P63/mmc Re(0001) on I41/a CaMoO4(101) / ML-r2SCAN+rVV10 with HSE06 band edges (remark: this method failed a lab check) / electron Schottky barrier 0.63 eV
hexagonal BN(0001) on monoclinic AlNbO4(001) / ML-r2SCAN+rVV10 with HSE06 band edges / hole barrier from the film into the substrate 1.82 eV